AgCu8Sc3 [P3m1], neutral copper monovacancy, Cu-rich chemical potentials by ML-r2SCAN meta-GGA → ΔEf 1.2 eV
strontium aluminate (SrAl2O4) [Pnma], neutral strontium monovacancy, Sr-rich chemical potentials by ML-r2SCAN meta-GGA → ΔEf 7.9 eV
Ti2RhAl [I4/mmm], neutral Rh vacancy, Rh-rich by ML-r2SCAN meta-GGA → ΔEf 3.3 eV
Hf15CdSi16 [Cm], neutral Hf vacancy, Hf-rich by ML-r2SCAN meta-GGA → ΔEf 2.4 eV
Ti3NiAl2O [Fd-3m], neutral O vacancy, O-rich by ML-r2SCAN meta-GGA → ΔEf 6.3 eV
CaSi4O9 [P321], neutral calcium monovacancy, Ca-rich chemical potentials by ML-r2SCAN meta-GGA → ΔEf 11.4 eV
BiIn2P3 [Cm], neutral P vacancy, P-rich by ML-r2SCAN meta-GGA → ΔEf 1.3 eV
Mg24La5 [I-43m], neutral lanthanum monovacancy, La-rich chemical potentials by ML-r2SCAN meta-GGA → ΔEf 2.2 eV